Approximate values from a learned model for known or invented materials (not calculations).

When amorphous silicon niobium aluminum oxynitride (Nb/(Si+Nb+Al) = 0.25, Al/(Si+Nb+Al) = 0.24, N/(N+O) = 0.5) is calculated with ML-r2SCAN+rVV10 (remark: a learned potential made the glass), the Young's modulus is 153 GPa.
We ran ML-DFT (r2SCAN) on amorphous Hf$_{0.69}$P$_{0.19}$Li$_{0.12}$O$_{1.91}$ (remark: a learned potential made the glass) and found that its static dielectric constant is 13.9.
We ran ML-DFT (r2SCAN) on the interchange of one Au atom and one Sc atom in ScAu$_3$Ba$_6$ in P2$_1$/m, monoclinic (charge: 0) and found that its energy to exchange two nearby atoms is 0.61 eV.
When TaN(10$\bar{1}$0) [P$\bar{6}$2m]/Sr$_3$AlN$_3$(0001) [P6$_3$/m] is calculated with ML-r2SCAN+rVV10 (remark: this method failed a lab check), the work of separation is 2.90 J/m².
We ran ML-DFT (r2SCAN) on C14H11DyN2O11 in P-1, triclinic and found that its electronic permittivity is 2.93.
When amorphous Ge$_{0.14}$Sb$_{0.23}$Se$_{0.38}$S$_{0.25}$ is calculated with an ML model of a learned potential, the density is 4.19 g/cm³.
When Re(0001) on Al-ended Ti2AlC(0001) (211 MAX structure) is calculated with ML-r2SCAN+rVV10 (remark: this method failed a lab check), the work of separation is 4.24 J/m².
When chlorine on the oxygen site in Au$_2$O$_7$Se$_2$ in Pba2, orthorhombic is calculated with ML-r2SCAN+rVV10 with HSE06 band edges (remark: further charges may be stable), the transition level above valence band (+1/0) is 1.97 eV.
When VCr$_7$Cu$_2$S$_{16}$ in P$\bar{6}$m2, hexagonal is calculated with ML-DFT (r2SCAN), the shear modulus is 31.0 GPa.
When Ca$_2$FeMo$_2$O$_9$H in P2$_1$/m, monoclinic is calculated with ML-hybrid DFT (HSE06), the electronic permittivity is 3.76.
When the (010) surface of ZnWO4 in P2/c is calculated with ML-DFT (r2SCAN), the ionization potential is 7.47 eV.
We ran ML-r2SCAN+rVV10 on C$_{17}$H$_{17}$PS$_3$ in Cmc2$_1$, orthorhombic and found that its hole mass is 7.6 m_e.
We ran ML-DFT (r2SCAN) on Hf$_3$Be deposited on a-HfSiO$_4$ (remark: a learned potential made the glass; this method failed a lab check) and found that its effective work function is 3.89 eV.
We ran ML-r2SCAN+rVV10 on BiZr$_4$Te$_2$As$_4$ in P4/nmm, tetragonal and found that its bulk modulus is 67 GPa.
When nitrogen on the sulfur site in In$_3$ScS$_6$ in I4$_1$/amd, tetragonal is calculated with ML-r2SCAN with HSE06 band edges (remark: further charges may be stable), the transition level above valence band (0/-1) is 0.33 eV.
We ran ML-r2SCAN+rVV10 on glassy In0.57Ge0.18Mg0.15Zn0.1O1.465 (remark: a learned potential made the glass) and found that its Young's modulus is 104 GPa.
We ran ML-r2SCAN+rVV10 on Ag(111) bonded to NaCl(110) (remark: this method failed a lab check) and found that its work of separation is 0.45 J/m².
When Zn$_{11}$Te$_8$S$_3$ in P6$_3$mc, hexagonal is calculated with ML-HSEsol, the static dielectric constant is 9.7.
We ran ML-r2SCAN with HSE06 band edges on a TiPdGe contact to ZnTe(001) (remark: this method failed a lab check) and found that its electron barrier is 1.22 eV.
We ran ML-DFT (r2SCAN) on the (11$\bar{2}$0) facet of Al$_3$Ta$_4$ in P6/mmm, hexagonal and found that its work function is 4.47 eV.
When SnPt$_3$La$_2$ in P6$_3$/mmc, hexagonal is calculated with ML-DFT (r2SCAN), the resistivity at 300 K is 63 μΩ cm.
We ran ML-r2SCAN+rVV10 with HSE06 band edges on Pt(111) bonded to BaO(110) and found that its electron barrier is 1.52 eV.
We ran ML-r2SCAN+D3 on amorphous Ga$_{0.3}$Ge$_{0.13}$Si$_{0.09}$Sb$_{0.38}$Se$_{0.1}$ (remark: a learned potential made the glass) and found that its formation energy is -0.13 eV/atom.
We ran ML-DFT (r2SCAN) on NbTlBa$_2$O$_6$ in P6$_3$/mmc, hexagonal (remark: without LO-TO splitting) and found that its highest zone-center phonon frequency is 795 cm⁻¹.
We ran ML-DFT (r2SCAN) on the a-SiO$_2$/a-HfO$_2$ heterostructure with a ternary oxide interlayer of 75 cation% Nd and 25 cation% Sn (remark: a learned potential made the glass; this method failed a lab check; the HfO2 is largely crystalline) and found that its threshold shift is -0.462 V.
We ran ML-hybrid DFT (HSE06) on Ba2CrTaS6 in C2/m and found that its electronic permittivity is 8.3.
When the (100) facet of LuGdRbCsO$_4$ in P2/m, monoclinic is calculated with ML-DFT (r2SCAN), the surface energy is 0.39 J/m².
We ran ML-r2SCAN with HSE06's shift on amorphous Te57Mg43 oxynitride with 29% N (remark: a learned potential made the glass; this method failed a lab check) and found that its estimated Tauc gap is 3.18 eV.
We ran ML-DFT (r2SCAN) on a Sb contact to BAs(110) and found that its interface energy is 1.04 J/m².
When Zr$_3$C$_2$Cl$_2$ in P6$_3$/mmc, hexagonal is calculated with ML-DFT (r2SCAN), the formation energy is -1.54 eV per atom.
We ran ML-r2SCAN+rVV10 on the (001) facet of InMg$_2$LiTe$_4$ in I$\bar{4}$2m, tetragonal (from the bulk band edges) and found that its ionization potential is 6.39 eV.
When a film of orthorhombic TlF$_3$(101) on orthorhombic SnS(100) is calculated with ML-r2SCAN+rVV10 with HSE06 band edges, the valence offset (film less substrate) is -3.75 eV.